{"compound": "Ru(0001)/NbC(001) interface", "method": "ML-r2SCAN+rVV10", "remark": "this method failed a lab check", "interfacial cleavage energy [J m⁻²]": 3.7}
{"compound": "Mg₂CaP₂", "space_group": "P3̄m1, no. 164", "method": "ML-r²SCAN", "remark": "without LO-TO splitting", "highest phonon wavenumber at q = 0 (without LO–TO splitting) [cm-1]": 331}
{"compound": "Au(111)/CuGaSe₂(101) stack", "method": "ML-r2SCAN+rVV10", "remark": "this method failed a lab check", "work of separation (WoS) [J m⁻²]": 1.0}
{"compound": "glassy La₀.₄₂Y₀.₃₂Hf₀.₂₆O₁.₆₃", "method": "ML-r²SCAN", "remark": "a learned potential made the glass", "DC dielectric constant": 22}
{"compound": "Zn₄BeSe₅ (001)", "space_group": "I4̄m2, no. 119", "system": "from the bulk band edges", "method": "ML-r²SCAN", "valence band maximum below the vacuum level [eV]": 5.6}
{"compound": "Ti₁₁PtO₂₄", "space_group": "Cm, no. 8", "system": "interstitial O diffusion, ion charge: -2, path: the easiest", "method": "ML-HSE06 on a learned potential's paths", "diffusion barrier [eV]": 1.2}
{"compound": "Ac₂C₃N₆", "space_group": "R3̄c, no. 167", "method": "ML-r²SCAN", "static k value": 10}
{"compound": "glassy TiSiOxNy (Ti:Si = 73:27, O:N = 54:46)", "method": "ML-r2SCAN with HSE06's shift", "remark": "a learned potential made the glass; this method failed a lab check", "predicted Tauc bandgap E_g [eV]": 3.1}
{"compound": "ScYTeSeO", "space_group": "Pbcn, no. 60", "system": "Sc vacancy (V_Sc), growth conditions giving the lowest defect formation energy", "method": "ML-r2SCAN+rVV10 with HSE06 band edges", "remark": "further charges may be stable", "defect formation energy at mid-gap [eV]": 1.5}
{"compound": "Hf₂O₉V₂ (100)", "space_group": "C2/m, no. 12", "system": "from the bulk band edges", "method": "ML-HSE", "valence band maximum below the vacuum level [eV]": 8.9}
{"compound": "Y4Se5O5", "space_group": "P-6", "method": "ML-HSE", "predicted bandgap energy [eV]": 1.0}
{"compound": "FeSrTeO₆", "space_group": "C2, no. 5", "system": "at T = 300 K", "method": "ML-r2SCAN+U", "k_L (no isotope scattering) [W m-1 K-1]": 6}
{"compound": "AgCaSb", "space_group": "Pnma, no. 62", "system": "Ni on the Ca site (Ni_Ca), growth conditions giving the lowest defect formation energy", "method": "ML-r2SCAN with HSE06 band edges", "remark": "further charges may be stable", "defect formation energy at mid-gap [eV]": 1.2}
{"compound": "ScCu₂Ga/InP(100)", "method": "ML-r2SCAN with HSE06 band edges", "remark": "this method failed a lab check", "n-type barrier height [eV]": 0.1}
{"compound": "Pm-3m YZn(100) on Pm-3m YB6(110)", "method": "ML-r2SCAN+rVV10", "remark": "this method failed a lab check", "work of separation (WoS) [J m⁻²]": 3.7}
{"compound": "ZrYAsS₅", "space_group": "Pna2₁, no. 33", "system": "P on the S site (P_S)", "method": "ML-r2SCAN+rVV10 with HSE06 band edges", "remark": "further charges may be stable", "acceptor ionization energy (0/1−) [eV]": 0.8}